ML-hybrid DFT (HSE06) predicts that BiKP₂S₆ [#4] has a predicted lowest direct bandgap of 3.2 eV.
ML-DFT (r2SCAN) predicts that AuPt₆AlNbMn [#115] has a degree of transport spin polarisation of 11 %.
ML-DFT (r2SCAN) predicts that Sc3Pd2Zn [P4/mmm] has a bare conduction-electron plasma energy E_p of 5.0 eV.
ML-DFT (r2SCAN) gives Li2IrF6 [P42/mnm] a V/N of 11 A^3/atom.
ML-DFT (r2SCAN) predicts that Ti7AlVIr [F-43m] has a fraction of incident sunlight absorbed by an opaque specimen of 41 %.
ML-DD-RSH-CAM predicts that interstitial Sc in CoSc3O6 [Ia-3] (remark: further charges may be stable) has a (+/0) thermodynamic transition level below the conduction band edge of 1.3 eV.
ML-r2SCAN+rVV10 gives Ag₂Sb₃O₃Se₂ [#121] a R at λ = 550 nm of 32 %.
ML-r2SCAN with HSE06's shift predicts that (PbO)₀.₄₇₇(HfO₂)₀.₃₈₆(Ta₂O₅)₀.₁₃₆ glass (remark: a learned potential made the glass; this method failed a lab check) has a refractive index (633 nm) of 2.20.
ML-DFT (r2SCAN) predicts that Lu2Al14Cd7Se3O28 [P1] has a zero-point energy of 74 meV atom⁻¹.
ML-DFT (r2SCAN) gives LaMg2Sn6 [Immm] a R at λ = 450 nm of 63 %.
ML-r2SCAN+rVV10 predicts that La₈Ge₂B₃SeS₂ [#59] has a bare conduction-electron plasma energy E_p of 1.9 eV.
ML-DFT (r2SCAN) predicts that ordered Ca₀.₅Sr₀.₅O [#166] (at T = 300 K) has a lattice thermal conductivity at a crystallite size of 100 nm of 5 W m⁻¹ K⁻¹.